Machine-learning estimates, not calculations

At the ML-predicted HSE06 level, the nearest-neighbour configuration of a single Nb atom replacing Hf and Ti on the Hf sublattice in monoclinic HfO2 shows a fixed-charge binding energy for Nb_Hf(+1) + Ti_Hf(0) → Nb_Hf–Ti_Hf(+1) of 0.08 eV.
According to surrogate HSE06, a N_i interstitial next to a Ni atom at an interstitial site in β-Ga2O3 has an association energy for N_i(-1) + Ni_i(0) → N_i–Ni_i(-1) of 0.7 eV.
At the estimated HSE06 level, a complex of B substituting for Al and Sn in place of one Al atom in wurtzite AlN [P63mc] shows a binding energy (positive if they attract) (Fermi level at the valence band's top) of -0.33 eV.
At the estimated HSE06 level, the V_O defect with an empty O lattice site as its nearest neighbour in rock-salt MgO shows a neutral complex dissociation energy of 0.1 eV.
According to estimated HSE06, the Ni interstitial in the first coordination shell of one Fe atom in an interstitial position in 3C-SiC has an energy gain upon Fe_i(+1) + Ni_i(+1) → Fe_i–Ni_i(+2) of 0.21 eV.
At the ML-predicted HSE06 level, the nearest-neighbour pair of W at a site normally held by Hf and the Mn interstitial in Hf0.5Zr0.5O2 in hafnia's polar orthorhombic form, with Hf and Zr in alternate (001) planes shows a binding energy evaluated at the host's own trapped hole's level of -1.02 eV.
According to ML-predicted HSE06, a complex of substitutional Sn on the Si site and K at an interstitial site at nearest-neighbour separation in α-quartz SiO2 has a binding energy (positive if they attract) (between neutral defects) of 2.67 eV.
According to ML-estimated HSE06, the nearest-neighbour pair of O at an interstitial site and the Mg_In substitutional defect in cubic In2O3 has a binding energy when E_F lies at the host's own trapped hole's level of 0.92 eV.